Estimated by a model fitted to DFT

With surrogate HSE06, we obtain for a complex of aluminum replacing a silicon atom and sodium on the silicon site in α-quartz SiO2 (remark: shallow levels aren't counted) a 0/-1 thermodynamic level below the CBM of 5.54 eV. Calculations on W at a site normally held by Hf and C occupying one O site on neighbouring sites in polar orthorhombic HfO2 with ML-estimated HSE06 (remark: shallow levels aren't counted) yield a -6/-8 transition level relative to the CBM (downward) of 0.06 eV.